Predictions of a model fitted to DFT for possibly hypothetical materials (not simulated directly).

The (111) surface of AsO2 (C2/m) (from the bulk band edges) was studied in ML-hybrid DFT (HSE06), where its ionization energy equals 7.81 eV.
Within ML-hybrid DFT (HSE06), a (011)-oriented surface of CrTeO4·5H2O (P-1, No. 2) (from the bulk band edges) is found to have an ionization energy of 5.14 eV.
A (110)-oriented surface of Ag3SbO4 (Pmn21, No. 31) (from the bulk band edges) was studied in ML-hybrid DFT (HSE06), where its ionization energy equals 6.67 eV.
A (010)-oriented surface of LuTiO3Br (C2/m, No. 12) (from the bulk band edges) was studied in ML-DFT (r2SCAN), where its ionization energy equals 7.33 eV.
Within ML-r2SCAN+rVV10, the (110) surface of P16H14N2O4Pb (C2/c) (from the bulk band edges) is found to have an ionization energy of 5.60 eV.
Within ML-DFT (r2SCAN), a (100)-oriented surface of SrZnO2(O2) (P-1, No. 2) (from the bulk band edges) is found to have an ionization energy of 5.23 eV.
A (11-1)-oriented surface of C5H3CoN8NaO2 (C2/c, No. 15) (from the bulk band edges) was studied in ML-hybrid DFT (HSE06), where its ionization energy equals 7.07 eV.
Within ML-r2SCAN+rVV10, a (100)-oriented surface of C6H16Ag2Br4P2 (P21/c, No. 14) (from the bulk band edges) is found to have an ionization energy of 6.12 eV.
Within ML-hybrid DFT (HSE06), a (101)-oriented surface of C2H5CuW2O5 (Cc, No. 9) (from the bulk band edges) is found to have an ionization energy of 5.70 eV.
A (01-12)-oriented surface of SrNi2(PO4)2 (R-3, No. 148) (from the bulk band edges) was studied in ML-r2SCAN+U, where its ionization energy equals 7.06 eV.
Within ML-DFT (r2SCAN), a (11-20)-oriented surface of BaGe7P12 (R-3, No. 148) (from the bulk band edges) is found to have an ionization energy of 5.01 eV.
A (100)-oriented surface of Ba3CaCo4Ag4F24 (P21/c, No. 14) (from the bulk band edges) was studied in ML-DFT (r2SCAN), where its ionization energy equals 5.97 eV.
A (110)-oriented surface of indium vanadate-III (from the bulk band edges) was studied in ML-DFT (r2SCAN), where its ionization energy equals 9.44 eV.
A (10-1)-oriented surface of Zn2HfGeO6 (P21/c, No. 14) (from the bulk band edges) was studied in ML-r2SCAN+U, where its ionization energy equals 7.25 eV.
A (011)-oriented surface of arsenic(III) fluoride (AsF3) (Pnma, No. 62) (from the bulk band edges) was studied in ML-DFT (r2SCAN), where its ionization energy equals 8.25 eV.
A (201)-oriented surface of K2FeI4 (Cmmm, No. 65) (from the bulk band edges) was studied in ML-r2SCAN+U, where its ionization energy equals 5.49 eV.
Within ML-hybrid DFT (HSE06), the (01-1) surface of SnNiF6 (P-1) (from the bulk band edges) is found to have an ionization energy of 10.68 eV.
The (011) surface of YHf2ZrN5 (Cmcm) (from the bulk band edges) was studied in ML-DFT (r2SCAN), where its ionization energy equals 4.89 eV.
A (-211)-oriented surface of HfPb3O8 (P-1, No. 2) (from the bulk band edges) was studied in ML-DFT (r2SCAN), where its ionization energy equals 7.24 eV.
Within ML-hybrid DFT (HSE06), a (100)-oriented surface of RaP6Au4O20 (C2/c, No. 15) (from the bulk band edges) is found to have an ionization energy of 7.29 eV.
A (0001)-oriented surface of Rb3NaAg2H6 (P-3m1, No. 164) (from the bulk band edges) was studied in ML-DFT (r2SCAN), where its ionization energy equals 3.04 eV.
Within ML-hybrid DFT (HSE06), the (101) surface of YNbO4 (I41/a) (from the bulk band edges) is found to have an ionization energy of 6.60 eV.
A (110)-oriented surface of Ca2RuH4 (Cmcm, No. 63) (from the bulk band edges) was studied in ML-DFT (r2SCAN), where its ionization energy equals 2.61 eV.
A (201)-oriented surface of YSCl (P4/nmm, No. 129) (from the bulk band edges) was studied in ML-DFT (r2SCAN), where its ionization energy equals 6.32 eV.
Within ML-DFT (r2SCAN), the (01-12) surface of Sr4HfO6 (R-3c) (from the bulk band edges) is found to have an ionization energy of 3.02 eV.
A (210)-oriented surface of Y211 (BaY2CuO5) (Pnma, No. 62) (from the bulk band edges) was studied in ML-DFT (r2SCAN), where its ionization energy equals 4.40 eV.
Within ML-DFT (r2SCAN), a (100)-oriented surface of LiSr2AgB2S6 (P21/c, No. 14) (from the bulk band edges) is found to have an ionization energy of 5.35 eV.
A (010)-oriented surface of ordered Zr0.5Ti0.5O2 (P-1, No. 2) (from the bulk band edges) was studied in ML-hybrid DFT (HSE06), where its ionization energy equals 8.60 eV.
Within ML-DFT (r2SCAN), a (01-12)-oriented surface of Ra3O2S (P-3m1, No. 164) (from the bulk band edges) is found to have an ionization energy of 3.48 eV.
Within ML-DFT (r2SCAN), a (100)-oriented surface of AlRhS3 (P21/m, No. 11) (from the bulk band edges) is found to have an ionization energy of 6.06 eV.
A (10-11)-oriented surface of Bi3SbTe6 (R3m, No. 160) (from the bulk band edges) was studied in ML-hybrid DFT (HSE06), where its ionization energy equals 5.04 eV.
A (001)-oriented surface of Cu2ZnSiTeS3 (P1, No. 1) (from the bulk band edges) was studied in ML-hybrid DFT (HSE06), where its ionization energy equals 5.48 eV.